Machine-learning estimates, not calculations

At the ML-predicted r2SCAN+rVV10 level, the Cu(001)–Al-ended Ti$_3$AlC$_2$(0001) interface (remark: this method has passed no lab check, and failed one on pairs that react) shows a work of separation of 3.37 J/m².
At the ML-predicted r2SCAN+rVV10 level, BeSe(110) [F$\bar{4}$3m] with a MnIr(110) [P4/mmm] overlayer (remark: this method failed a lab check: work of separation) shows a work of separation of 1.68 J/m².
According to ML-predicted r2SCAN+rVV10, P63/mmc PtSb(10-10) on Pnma Ni2Si(101) has a work of separation of 2.1 J/m².
At the ML-predicted r2SCAN+rVV10 level, Pm-3m TmAu(110) on P6/mmm LaZn5(11-21) shows a work of separation of 2.26 J/m².
According to ML-predicted r2SCAN+rVV10, SrBr$_2$(110) [P4/n] with a NbSe$_3$(10$\bar{1}$) [P2$_1$/m] overlayer (remark: this method failed a lab check: work of separation) has a work of separation of 0.25 J/m².
At the ML-predicted r2SCAN+rVV10 level, YbPd(111) [Pm$\bar{3}$m] with a ScAl$_3$(100) [Pm$\bar{3}$m] overlayer shows a work of separation of 3.18 J/m².
At the ML-predicted r2SCAN+rVV10 level, TiRu(111) [Pm$\bar{3}$m] with a Fe$_2$B(001) [I4/mcm] overlayer shows a work of separation of 4.42 J/m².
According to ML-predicted r2SCAN+rVV10, the Ti(0001)–CaCO$_3$(10$\bar{1}$4) interface (remark: this method failed a lab check: a work of adhesion's change between two substrates) has a work of separation of 1.15 J/m².
According to ML-predicted r2SCAN+rVV10, P63/mmc NiSb(10-11) on Fm-3m ScS(100) has a work of separation of 1.85 J/m².
According to ML-predicted r2SCAN+rVV10, NiAl(110) [Pm$\bar{3}$m] with a LaZn$_5$(11$\bar{2}$1) [P6/mmm] overlayer has a work of separation of 2.41 J/m².
At the ML-predicted r2SCAN+rVV10 level, the Mo(110)–NiSi$_2$(110) interface (remark: this method has passed no lab check, and failed one on pairs that react) shows a work of separation of 4.35 J/m².
According to ML-predicted r2SCAN+rVV10, the Ga(010)–NaTaO$_3$(001) interface (remark: this method failed a lab check: a work of adhesion's change between two substrates) has a work of separation of 0.77 J/m².